- Li4Lu(CO3)3F [Cc]: ML-r2SCAN shifted to the HSE06 gap refractive index at a wavelength of 589 nm 1.62
- Nb2MnRh3 [Cmmm]: ML-DFT (r2SCAN) mean interband ε″ (800–2500 nm) 38.0
- Ge8Rh5 [R-3m]: ML-DFT (r2SCAN) atomisation energy per atom 4.75 eV atom⁻¹
- orthorhombic BiF3: ML-DFT (r2SCAN) highest polar longitudinal optical phonon frequency 453 cm^-1
- CsMg4AsP2 [P4/mmm]: ML-hybrid DFT (HSE06) double refraction 0.066
- TiNiSb2 [R3]: ML-DFT (r2SCAN) transport spin polarization -3 %
- Ti3SiGe7C9N2 [Cm]: ML-DFT (r2SCAN) imaginary part of the interband dielectric function at 5 eV 10.2
- ZrIr4Al3 [P4/mmm]: ML-DFT (r2SCAN) (remark: probably metallic, and in good metals electrons carry most of the heat) κ_min 1.04 W/mK
- InSrAgZr [F-43m]: ML-DFT (r2SCAN) reflectance at a wavelength of 550 nm 47.5 %
- Ag3RuCl6 [P6_3/m]: ML-r2SCAN+rVV10 predicted minimum direct band gap 0.34 eV
- VMn2Ge2 [I4/mmm]: ML-DFT (r2SCAN) reflectance at a wavelength of 550 nm 50.7 %
- ordered MgTe0.75S0.25 [Pmm2]: ML-r2SCAN+rVV10 predicted E_g (with SOC) 2.23 eV
- CdGeAsP [I212121], Al on Ge's site, in the growth that favours it most: ML-r2SCAN with HSE06 band edges (remark: further charges may be stable) formation energy in the 0 charge state with the Fermi level at the valence band maximum 0.83 eV
- CaRh2Cu2 [P-3m1]: ML-DFT (r2SCAN) figure of merit ρλ along the optimal transport axis 12.3 ×10⁻¹⁶ Ω m²
- YTiSbP [P-6m2]: ML-DFT (r2SCAN) cohesive energy including spin-orbit coupling 4.91 eV atom⁻¹
- lithium bromide (100)/copper gallium oxide (01-12) junction, coincidence cell 2: ML-r2SCAN+rVV10 with HSE06 band edges conduction band step from CuGaO2 to LiBr 2.52 eV